Properties predicted by machine learning for possibly hypothetical materials (not calculations)

LaZr2Sn [#63] by ML-r²SCAN → G-modulus 36.1 GPa
Ce2NiRu (001) [#14] by ML-r²SCAN → surface formation energy 1.06 J/m2
Ba35ZnO36 (10-1) [#1] by ML-r²SCAN → ionisation energy 2.89 eV
β-Ga1.5In0.5O3/β-AlGaO3 on a (010) β-Ga2O3 substrate by an ML model of a dielectric-dependent hybrid+SOC (remark: this method failed a lab check) → conduction band offset E_c(β-AlGaO3) − E_c(β-In0.5Ga1.5O3) 1.59 eV
PdAlNbO6 [#30] by ML-r²SCAN → predicted band gap 1.20 eV
Ag2CdSiTe2Se2 [#5], Ni at an interstitial site (Ni_i) by an ML model of the study of a defect (r2SCAN+rVV10, against HSE06's band edges) (remark: further charges may be stable) → defect formation energy at mid-gap under the most favorable growth conditions 1.58 eV
single-layer hafnium disulfide contacted by silver(111) by ML-r2SCAN+rVV10 with HSE06 band edges (remark: this method failed a lab check) → Φ_Bn 0.24 eV
Pt2B(0001)/ScAl3N4(010) [wurtzite (11-20)] interface by ML-r2SCAN+rVV10 with HSE06 band edges (remark: this method failed a lab check) → Φ_Bn 2.76 eV
Ni2(MnO3)Cl2 [P21/m], (10-1) surface by ML-r2SCAN+U+rVV10 → surface formation energy 0.56 J/m2
gadolinium ferrite (GdFeO3) [#38] by ML-HSE06 → clamped-ion dielectric permittivity ε(∞) 4.96
Ba3Ca3Pt2Au [#12] by ML-r2SCAN+rVV10 → intraband plasma frequency 2.21 eV
Mg(0001) on LaInO3(100) (orthorhombic perovskite structure) by ML-r2SCAN+rVV10 with HSE06 band edges → Φ_Bn 0.66 eV
Cs4IBr3 [#65] by ML-r2SCAN+rVV10 → electron band mass 0.39 mₑ
YTiO3 [#1] by ML-r2SCAN+U and HSE06 → total (electronic + ionic) dielectric constant 18.4
interface between potassium and 6H-SiC(000-1) by ML-r2SCAN with HSE06 band edges (remark: this method failed a lab check) → Φ_Bn 2.93 eV
PbTi0.75Hf0.25O3/Ba0.5Sr0.5Hf0.75Sn0.25O3 on a (001) Ba0.5Pb0.5Hf0.75Ge0.25O3 substrate by an ML model of a dielectric-dependent hybrid+SOC (remark: this method failed a lab check) → conduction band offset E_c(Ba0.5Sr0.5Hf0.75Sn0.25O3) − E_c(PbHf0.25Ti0.75O3) 2.60 eV